Estimates, from a fitted model

Columns: ML-estimated band-gap energy [eV]; ML-estimated thermal conductivity [W/m·K]; ML-estimated energy of formation [eV atom⁻¹]
monoclinic Sc2Tl2SeS3 (C2/c): 1.34 1.2 -1.5
Ga2PbSe6Sn: 1.69 0.68 -0.59
CaSnS2: 1.58 1.6 -1.5
LuCuSe3: 0.91 1.5 -1.1
Ba0.9Ca0.1CuSF: 3.18 1.3 -2.3
Sn0.89Al0.11O2: 4.07 29 -2.1
CuSbPbS1.93Se1.07: 1.06 0.55 -0.37
monoclinic BaNaF3 (P2_1/c): 10.00 2.3 -3.7
CdAlPSe: 2.54 6.4 -0.74
AgIn3As2Se2: 0.50 1.8 -0.38
FeN2.2P0.8O9: 2.84 2.7 -0.9
GdZn10AgAs8: 0.81 1.8 -0.41
Ir0.67Se1.88S0.12: 0.80 2.9 -0.40
BaZn1.98Mg0.02Sb2: 0.04 1.4 -0.61
Cu0.6Tl0.4In5S8 (Fd-3m): 1.66 1.4 -0.70
Cd3Cu6S8Se4Sn3: 1.25 2.3 -0.49
SrO3F4: 2.91 1.4 -1.6
Mn3Mo0.05W0.95O6: 2.58 2.3 -2.1
AgSbPdS4: 1.23 0.9 -0.28
Ba2CdS5: 2.57 1.1 -1.5
RbTbHgSe3: 2.36 0.67 -1.4
KEuSnS4: 1.51 1.3 -1.3
Al7Ge3Cu6S22P: 2.53 1.7 -0.8
monoclinic Zn2TeWO7 (P2_1): 4.12 1.3 -1.8